formula & method & remark & n-type SBH [eV] \\
\hline
LaCo5 on Si(110) & ML-r²SCAN with HSE06 band edges & this method failed a lab check & 0.5 \\
film of ScGa$_{2}$ on Ge(111) & ML-r²SCAN with HSE06 band edges & this method failed a lab check & 0.4 \\